* TiBeSi (titanium beryllium silicide) (Imma): ML-r²SCAN electron-phonon resistivity at 300 K 18.6 uOhm cm
* YFeW<sub>2</sub>O<sub>8</sub> (yttrium iron tungsten oxide) (P-1): ML-r2SCAN+U and HSE06 clamped-ion dielectric permittivity ε(∞) 4.99
* amorphous Al42Mg34Si24 oxide: ML-r2SCAN+rVV10 (remark: a learned potential made the glass) energy of formation ΔE<sub>f</sub> -3.08 eV atom⁻¹
* Ba<sub>2</sub>Y<sub>2</sub>(B<sub>2</sub>O<sub>5</sub>)(BO<sub>3</sub>)<sub>2</sub> (C2/c), at 300 K: ML-r²SCAN lattice thermal conductivity without isotope scattering 1.53 W m-1 K-1